Rough figures, taken from calculations and perturbed at random

cubic GaAs, interstitial H atom immediately neighbouring a single O atom replacing As; approximate HSE06; binding energy of the pair in charge state +2 1.08 eV
monoclinic ZrO2 (P21/c), substitutional La on the Zr site next to Al substituting for Zr; approximate HSE06 (remark: the host may rearrange around Al_Zr–La_Zr(0)); binding energy (positive if they attract) (Al_Zr(0) + La_Zr(0) → Al_Zr–La_Zr(0)) 2.33 eV
monoclinic HfO2, first-neighbour pair formed by an interstitial N atom and Sn occupying one Hf site; approximate HSE06 (remark: Sn_Hf–N_i(+5) may not be converged; N_i can rearrange into a lower defect); defect-pair binding energy for Sn_Hf(+1) + N_i(+3) + h⁺ → Sn_Hf–N_i(+5) 1 eV
bixbyite In2O3, nearest-neighbor pair of nitrogen in place of one oxygen atom and gallium in place of one indium atom; approximate HSE06; reaction energy gain for Ga_In(0) + N_O(+2) → Ga_In–N_O(+2) 1.03 eV
low quartz (SiO2), single Ga atom replacing Si in the first coordination shell of substitutional Ge on the Si site; approximate HSE06; association energy for Ga_Si(-1) + Ge_Si(0) → Ga_Si–Ge_Si(-1) 0.84 eV
c-BN, one Be atom in place of a host B atom immediately neighbouring the O-on-N substitution; approximate HSE06; binding energy evaluated at the conduction band's bottom 0.78 eV
CuAu-I ordered InGaAs2 (P-4m2), interstitial H in the first coordination shell of Be at a site normally held by Ga, an ordered alloy; approximate HSE06; binding energy of the neutral pair 1.18 eV
theta-Al2O3 (C2/m), complex of an interstitial H atom and Mg occupying one Al site at nearest-neighbour separation; approximate HSE06; Fermi-level-dependent binding energy at the conduction band's bottom -0.71 eV
wurtzite AlN (P63mc), S-on-N substitution adjacent to C occupying one N site; approximate HSE06; binding energy (positive if they attract) (C_N(-1) + S_N(+1) → C_N–S_N(0)) 0.61 eV
rhombohedral LaAlO3 (R-3c), first-neighbour pair formed by the N_O substitutional defect and a single N atom replacing O; approximate HSE06; pair binding energy at total charge +1 2.37 eV
diamond (C), S_C substitution next to substitutional Si on the C sublattice; approximate HSE06; binding energy of the pair in charge state +2 -0.92 eV
wurtzite GaN (P63mc), complex of iron replacing a gallium atom and a S_N substitution; approximate HSE06; binding energy (positive if they attract) (between neutral defects) 1.09 eV